Values estimated by a neural network (not calculations)

Calculations on crystalline AgZn on amorphous HfO2 with 4.5 O/nm² between them with ML-r²SCAN (remark: a learned potential made the glass; this method failed a lab check) yield an effective work function of 4.92 eV.

Calculations on crystalline WZrC2 on amorphous HfO2 with ML-r²SCAN (remark: a learned potential made the glass; this method failed a lab check) yield an effective work function of 4.00 eV.

Calculations on crystalline OsRuC2 on amorphous Al2O3 with 4.5 O/nm² between them with ML-r²SCAN (remark: a learned potential made the glass; this method failed a lab check) yield an effective work function of 4.86 eV.

Calculations on the largely disordered Al3Ir/amorphous Al2O3 interface, with 4.5 interfacial O atoms per nm² with ML-r²SCAN (remark: a learned potential made the glass; this method failed a lab check) yield an effective work function of 3.58 eV.

Calculations on the crystalline Ti3MoC4/amorphous ZrO2 interface, with 7 interfacial O atoms per nm² with ML-r²SCAN (remark: a learned potential made the glass; this method failed a lab check) yield an effective work function of 3.87 eV.

Calculations on the crystalline Tc3Re/amorphous HfO2 interface, with 4.5 interfacial O atoms per nm² with ML-r²SCAN (remark: a learned potential made the glass; this method failed a lab check) yield an effective work function of 4.61 eV.

Calculations on the largely disordered TiZn/amorphous ZrO2 interface with ML-r²SCAN (remark: a learned potential made the glass; this method failed a lab check) yield an effective work function of 3.73 eV.

Calculations on the GaCu/amorphous ZrO2 interface with ML-r²SCAN (remark: a learned potential made the glass; this method failed a lab check) yield an effective work function of 4.01 eV.

Calculations on the ReZr/amorphous HfO2 interface with ML-r²SCAN (remark: a learned potential made the glass; this method failed a lab check) yield an effective work function of 3.54 eV.

With ML-r²SCAN, we obtain for the Zr3W/amorphous Al2O3 interface (remark: a learned potential made the glass; this method failed a lab check) an effective work function of 3.66 eV.

With ML-r²SCAN, we obtain for the crystalline Mo3HfN4/amorphous Al2O3 interface, with 2 interfacial O atoms per nm² (remark: a learned potential made the glass; this method failed a lab check) an effective work function of 4.26 eV.

With ML-r²SCAN, we obtain for the crystalline IrNb/amorphous SiO2 interface (remark: a learned potential made the glass; this method failed a lab check) an effective work function of 4.25 eV.